Estimates for ideal, clean interfaces

Nb6C5(110) deposited on magnesium antimonide (10-11) was studied in ML-r2SCAN+rVV10 (remark: this method failed a lab check: work of separation), where its work of separation per unit area equals 1.72 J/m².
Ti6Ge5(010) deposited on Nb3Pt(100) was studied in ML-r2SCAN+rVV10, where its work of separation per unit area equals 3.84 J/m².
Within ML-r2SCAN+rVV10, Pm-3m RuAl(111) on Fm-3m Cs2PbCl6(110) (remark: this method failed a lab check: work of separation) is found to have a work of separation per unit area of 1.63 J/m².
potassium hydride (100) deposited on copper(I) sulfide (101) was studied in ML-r2SCAN+rVV10, where its work of separation per unit area equals 0.73 J/m².